Machine-learning estimates, not calculations

I4/mmm Gd2BiO2(103) on P4/mmm TaRu(101) by ML-r2SCAN+rVV10 → W$_{sep}$ 2.67 J/m²
ScRh$_{3}$(111) (Pm$\bar{3}$m) on TiTe$_{2}$(0001) (P$\bar{3}$m1) by ML-r2SCAN+rVV10 → W$_{sep}$ 1.85 J/m²
MgF$_{2}$(100) (P4$_{2}$/mnm) on AgI(100) (F$\bar{4}$3m) by ML-r2SCAN+rVV10 → W$_{sep}$ 0.27 J/m²
Mo$_{2}$GaC(0001) (P6$_{3}$/mmc) on SnNb$_{2}$O$_{6}$(100) (C2/c) by ML-r2SCAN+rVV10 (remark: this method failed a lab check: work of separation) → W$_{sep}$ 1.45 J/m²
Pb(100) (Fm$\bar{3}$m) on TlErS$_{2}$(0001) (R$\bar{3}$m) by ML-r2SCAN+rVV10 (remark: this method failed a lab check: work of separation) → W$_{sep}$ 0.3 J/m²
I4/mcm TiSb2(101) on P63/mmc AuSn(10-10) by ML-r2SCAN+rVV10 → W$_{sep}$ 1.12 J/m²
BiGaO$_{3}$(010) (Pcca) on Sr$_{2}$Sn(100) (Pnma) by ML-r2SCAN+rVV10 → W$_{sep}$ 2.01 J/m²
MnPt(110) (P4/mmm) on Ba$_{2}$ZnBi$_{2}$(110) (Ibam) by ML-r2SCAN+rVV10 (remark: this method failed a lab check: work of separation) → W$_{sep}$ 1.4 J/m²